Predictions of a model fitted to DFT for possibly hypothetical materials (not simulated directly).

Calculations on fcc Th(110) deposited on cubic SiGe(110) with ML-r2SCAN+rVV10 with HSE06 band edges (remark: this method failed a lab check) yield an n-type barrier height of 0.69 eV.
With ML-r2SCAN+rVV10 with HSE06 band edges, we obtain for P63/mmc Re(0001) on R-3c CaCO3(0001) (remark: this method failed a lab check) an n-type barrier height of 3.34 eV.